According to ML-r2SCAN meta-GGA, a-SiO2/a-HfO2 (oxide layer: 75% B + 25% Te) (remark: a learned potential made the glass; this method failed a lab check; the HfO2 is largely crystalline) has a threshold shift of -0.57 V.
At the ML-r2SCAN meta-GGA level, a-SiO2/a-HfO2 (oxide layer: 75% Ho + 25% Ce) (remark: a learned potential made the glass; this method failed a lab check; the HfO2 is largely crystalline) shows a threshold shift of -0.41 V.